Learned estimates of DFT results for known or invented materials (not simulated directly):

rhombohedral Mo4Cu (space group R32) by ML-r²SCAN => estimated band gap 0.00 eV
tetragonal HfMnPt4 (space group P4/mmm) by ML-r²SCAN => estimated band gap 0.00 eV
trigonal Ca3La9Pt8 (space group P3_121) by ML-r²SCAN => estimated band gap 0.00 eV
orthorhombic ZrTaN3 (space group Pba2) by ML-r²SCAN => estimated band gap 0.99 eV
orthorhombic TaMoGa2 (space group Amm2) by ML-r²SCAN => estimated band gap 0.00 eV
MoTcBr7 (space group P2/c) by ML-r2SCAN+rVV10 => estimated band gap 0.94 eV
hexagonal K4TiGe3F16 (space group P6_3) by ML-r2SCAN+U => estimated band gap 3.34 eV
tetragonal AgMg2AlS4 (space group I-42m) by ML-r²SCAN => estimated band gap 3.03 eV
Sr4Al6O12S (space group R32) by ML-r²SCAN => estimated band gap 3.87 eV
orthorhombic La4AlS3 (space group Amm2) by ML-r2SCAN+D3 => estimated band gap 0.00 eV
KTaO2F2 (space group P21) by ML-r2SCANh => estimated band gap 4.67 eV
orthorhombic Sr2BiVO6 (space group Pnc2) by ML-r²SCAN => estimated band gap 3.21 eV
tetragonal W2Ir9Ni (space group P4/mmm) by ML-r²SCAN => estimated band gap 0.00 eV
monoclinic Rb2Co3I8 (space group C2/m) by ML-r2SCAN+U => estimated band gap 2.14 eV
trigonal CoCrTeO6 (space group P-31c) by ML-r2SCAN+U => estimated band gap 0.20 eV
triclinic KNa2Ag6As3O12 (space group P-1) by ML-r2SCAN+rVV10 => estimated band gap 0.92 eV
orthorhombic ordered CdTe0.5Se0.5 (space group Pnc2) by ML-r2SCAN+rVV10 => estimated band gap 1.00 eV
orthorhombic Hf2Sc3Te3As3 (space group Pmmm) by ML-r²SCAN => estimated band gap 0.00 eV
orthorhombic Rb2NaLiS2 (space group Ibam) by ML-r2SCAN+rVV10 => estimated band gap 3.27 eV
triclinic Hg3SnSe2F6 (space group P-1) by ML-r2SCAN+U => estimated band gap 2.68 eV
rhombohedral ScFe3Ag4O4 (space group R3) by ML-r²SCAN => estimated band gap 0.00 eV
rhombohedral Na3Ag3P2 (space group R-3m) by ML-r²SCAN => estimated band gap 0.76 eV
AgCd2GaTe4 (space group Pmn21) by ML-r2SCAN+rVV10 => estimated band gap 1.01 eV
tetragonal Pd4Au4Bi (space group I4/mmm) by ML-r²SCAN => estimated band gap 0.00 eV